Surrogate-model predictions

Compound & Space group & System & Functional & Pairing energy (EF at midgap, > 0 is attractive) [eV] \\
\hline
monoclinic HfO2 & P21/c & Si on Hf's site next to interstitial C & estimated DFT-HSE06 & 2.79 \\